Surrogate-model predictions

When a single Bi atom replacing Si paired with Lu at a site normally held by Si at nearest-neighbour distance in 3C-SiC (F-43m) is calculated with estimated HSE06, the binding energy for E_F pinned at mid-gap is 0.34 eV.
When interstitial Cu next to interstitial O in rock-salt MgO is calculated with surrogate HSE06, the binding energy evaluated at the conduction band's bottom is 0.08 eV.
When a S atom occupying an O site beside a Re_Zr substitution in HfZrO4 (Pc) (an ordered alloy) is calculated with ML-HSE06, the binding energy (attraction positive) for Re_Zr(-4) + S_O(0) → Re_Zr–S_O(-4) is 0.99 eV.
We ran ML-estimated HSE06 on a complex of substitutional P on the As sublattice and a Mn atom at an interstitial site in zinc-blende GaAs and found that its pair binding energy for a Fermi level at mid-gap is 0.2 eV.
We ran estimated HSE06 on F on N's site next to Na on Ga's site in hexagonal GaN and found that its binding energy for all-neutral constituents is 6.68 eV.
We ran ML-predicted HSE06 on an extra, interstitial C atom beside a Ca atom occupying a Zr site in monoclinic ZrO2 and found that its energy lowering upon pairing, Ca_Zr(-2) + C_i(-2) → Ca_Zr–C_i(-4) is -0.54 eV.
When the tin vacancy beside a strontium atom occupying a tin site in litharge-type SnO is calculated with surrogate HSE06, the reaction energy gain for Sr_Sn(0) + v_Sn(-2) → Sr_Sn–v_Sn(-2) is 0.39 eV.
We ran estimated HSE06 on the F interstitial in the first coordination shell of an empty In lattice site in zinc-blende InP and found that its complex binding energy for total charge 0 is 1.53 eV.
When P on O's site next to interstitial Mn in θ-Al2O3 is calculated with estimated HSE06, the pair binding energy (P_O(0) + Mn_i(+2) → P_O–Mn_i(+2)) is 1.69 eV.
When substitutional potassium on the silicon sublattice next to the nitrogen vacancy in beta-Si3N4 (P63/m) is calculated with ML-predicted HSE06, the binding energy for E_F pinned at mid-gap is 5.1 eV.
We ran surrogate HSE06 on a nearest-neighbor pair of substitutional iodine on the oxygen sublattice and carbon in place of one silicon atom in α-quartz SiO2 and found that its binding energy when E_F lies at the conduction band's bottom is 3.33 eV.
We ran estimated HSE06 on a complex of a vacancy left by a missing O atom and a single W atom replacing Sn at nearest-neighbour separation in cassiterite (SnO2) and found that its reaction energy gain for W_Sn(+1) + v_O(+1) → W_Sn–v_O(+2) is 0.4 eV.
We ran estimated HSE06 on a complex of a single Na atom replacing Zn and P on the Te sublattice at nearest-neighbour separation in sphalerite ZnTe and found that its binding energy (positive if they attract) (between neutral defects) is 0.05 eV.
When the nearest-neighbour pair of a single B atom replacing Ge and a single Co interstitial in zinc-blende SiGe (F-43m) (an ordered alloy) is calculated with surrogate HSE06, the binding energy (positive if they attract) (B_Ge(-1) + Co_i(+1) → B_Ge–Co_i(0)) is 0.48 eV.
When Ca on Hf's site next to interstitial N in monoclinic HfO2 is calculated with estimated HSE06, the association energy for Ca_Hf(0) + N_i(+3) → Ca_Hf–N_i(+3) is 1.04 eV.
We ran ML-estimated HSE06 on the N_Ge-C_i pair in germanium and found that its binding energy (positive if they attract) (Fermi level at the conduction band's bottom) is 2.49 eV.